These calculated values have been blurred a little, so none is exact.

Note on a Ni2In3/α-Ga2O3(0001) stack (remark: this method failed its lab check): barrier height ΦBp with approximate r2SCAN with HSE06 band edges is about 2.7 eV.
Here the barrier height ΦBp for Heusler Co2MnGe(110) on tetragonal InGaAs2(100) [zincblende (110)] (remark: this method failed a lab check: a barrier's change between two metals on one substrate) is given by approximate r2SCAN+rVV10 with HSE06 band edges as 0.63 eV.
In this work, the hole tunneling barrier for an amorphous Ti0.8Tm0.2O1.9/4H-SiC gate stack (remark: a learned potential made the glass; 4f levels left out) at the approximate r2SCAN with hybrid band edges level is about 2.5 eV.
What does approximate r2SCAN+rVV10 with HSE06 band edges give for the barrier height ΦBp of cubic ZrRu(111) on hexagonal MoTe2(0001) (remark: this method failed a lab check: a barrier's change between two metals on one substrate)? about 1.3 eV.
The approximate r2SCAN with HSE06 band edges data give the barrier height ΦBp for GdSi on Si(001), with segregated Ag (remark: this method failed its lab check; 4f levels left out) as about 0.21 eV.
We report the approximate r2SCAN with HSE06 band edges barrier height ΦBp for crystalline HfZr/amorphous ZrO2, interfacial oxygen 4.5 nm⁻² (remark: a learned potential made the glass; doubtful) as about 4.71 eV.
Property: barrier height ΦBp; system: a Pt3Te4/Ge(111) stack (remark: this method failed its lab check); approximate r2SCAN with HSE06 band edges value: about -0.23 eV.
Question: For Ta on ZnSe(110) (remark: this method failed a lab check: a barrier's change between two contacts on one III–V crystal; this method failed a lab check: a barrier's change between two nitrides or other such compounds on Si or Ge), what is the barrier height ΦBp in approximate r2SCAN with HSE06 band edges? Answer: 1.70 eV.
In this work, the barrier height ΦBp for orthorhombic TiGe2(111) on 6H SiC(10-10) (remark: this method failed a lab check: a barrier's change between two metals on one substrate) at the approximate r2SCAN+rVV10 with HSE06 band edges level is about 1.4 eV.
As for TiPt8 on Si(110) (remark: this method failed its lab check), the barrier height ΦBp with approximate r2SCAN with HSE06 band edges comes out at 0.51 eV.
Checked the approximate r2SCAN+rVV10 with HSE06 band edges barrier height ΦBp for the Ag(100)–1L GaS interface (remark: this method failed a lab check: a barrier's change between two contacts, against spectra) and got about 2.66 eV.
For a TaNi2/Si(111) stack (remark: this method failed its lab check), approximate r2SCAN with HSE06 band edges gives the barrier height ΦBp as 0.5 eV.
Approximate r2SCAN+rVV10 with HSE06 band edges | Fd-3m LaPt2(110) on Im-3 IrSb3(110) (remark: this method failed a lab check: a barrier's change between two metals on one substrate) | barrier height ΦBp | -0.04 eV
When Hf3Si2 on InP(110) (remark: this method failed a lab check: a barrier's change between two contacts on one III–V crystal; this method failed a lab check: a barrier's change between two nitrides or other such compounds on Si or Ge) is treated with approximate r2SCAN with HSE06 band edges, the barrier height ΦBp is about 0.5 eV.
For reference, the approximate r2SCAN+rVV10 with HSE06 band edges barrier height ΦBp for the Mo(111)–1L HfS2 interface (remark: this method failed a lab check: a barrier's change between two contacts, against spectra) is about 1.74 eV.
